LuKTe₂ (R3̄m) was studied in ML-HSE06 with spin-orbit coupling where it matters, averaged at 300 K, over all directions, where its average hole effective mass (HSE06) equals 0.43 m₀.
Within ML-r²SCAN+U+rVV10, MoTlH₂Br₈ (P1̄) is found to have a hole effective mass of 2.16 m₀.
Bi₂Sn₂Zr₂Se₄Cl₁₉ (P3̄1c) was studied in ML-r²SCAN+rVV10, where its hole effective mass equals 10.5 m₀.
NaYCO₃Cl₂ (Pnma) was studied in ML-DFT (r2SCAN), where its hole effective mass equals 6.9 m₀.
NaLiP6Pb2O18 (P21/c) was studied in ML-DFT (r2SCAN), where its hole effective mass equals 6.1 m₀.
In2ThSe3 (P21/m) was studied in ML-r²SCAN+rVV10, where its hole effective mass equals 0.55 m₀.
Within an ML model of a calculation of effective masses (r²SCAN on HSE06's structure, without spin-orbit coupling), MgZn3Ga4S10 (Cmcm) is found to have a ⟨mh*⟩ of 1.40 m₀.
Cr₂YBa₃O₈ (P1) was studied in ML-r²SCAN+U, where its hole effective mass equals 7.2 m₀.
Within ML-r²SCAN+U+rVV10, Mg₆O₅F₁₉ (P1) is found to have a hole effective mass of 18.1 m₀.
Within ML-DFT (r2SCAN), Sr2RuS3F2 (Pnma) is found to have a hole effective mass of 3.7 m₀.
SnCdLi₂Te₃S (Cm) was studied in ML-HSE06 with spin-orbit coupling where it matters, averaged at 300 K, over all directions, where its average hole effective mass (HSE06) equals 0.54 m₀.
NiGeS₂ (P1) was studied in ML-r²SCAN+U, where its hole effective mass equals 1.12 m₀.